NaYCr2O8 (C2/m, #12) / ML-r2SCAN meta-GGA / non-SOC r2SCAN band gap 2.71 eV
Ba2CeZnSe5 (Cmc2_1, #36) / ML-r2SCAN meta-GGA / non-SOC r2SCAN band gap 0.76 eV